# Estimates from a network trained on simulations for possibly hypothetical materials

According to ML-r2SCAN+rVV10 shifted to the HSE06 gap, Rb2NaInAs2 [Ibam] has an onset of direct absorption at 1 per μm of 1.5 eV. According to ML-r2SCAN, orthorhombic Ac4BeO3 [Cmmm, #65] has an elastic constant (C12) of 42 GPa. At the ML-r2SCAN level, rhombohedral ZrPd4Ga2Al [R-3m, #166] shows a reflectance (dip in reflectance) of 39 %. According to ML-r2SCAN, rhombohedral CaRh2SnO6 [R3, #146] (at 300 K) has a lattice thermal conductivity (c) of 16 W/(m K). At the ML-HSE06 level, rhombohedral H13C13IN4O3 [R3, #146] shows an estimated least direct gap of 3.9 eV. According to ML-r2SCAN, hexagonal Cr3GaC2 [P63/mmc, #194] has a sunlight absorbed by an opaque piece of 47 %. According to ML-r2SCAN+rVV10, the TaN-terminated Ta2N(11−21) (ε-Fe2N type)–Al3Sc(111) interface (remark: this method failed a lab check) has a contact angle of 6 degrees. According to ML-r2SCAN, orthorhombic Ba3Ga2N4 [Pnna, #52] has an estimated gap slope with log volume of -3.7 eV. At the ML-r2SCAN+rVV10 level, Ba(110) on TaN(10−11) (ε-TaN structure) (remark: this method failed a lab check) shows a work of adhesion (at most twice the metal's surface energy) of 0.8 J/m². At the ML-r2SCAN level, MnTcCo12 [Amm2] shows an elastic constant (C12) of 143 GPa. At the ML-r2SCAN level, monoclinic Ti4NbC4 [C2/m, #12] shows a width of hyperbolic range of 0.00 eV. At the ML-r2SCAN, against HSE06's band edges level, a B interstitial defect (B_i) in cubic La3Ga5O12 [Ia-3d, #230] shows a defect's deepest level, from the nearer band edge of 1.2 eV.